Estimated by a model fitted to DFT

Mo5Si3(110)/CrB4(001) by ML-r2SCAN+rVV10 => work of interfacial separation 4.2 J m⁻²
HfB12(111)/rhombohedral LaAlO3(10-11) by ML-r2SCAN+rVV10 (remark: this method failed a lab check: work of separation) => work of interfacial separation 1.6 J m⁻²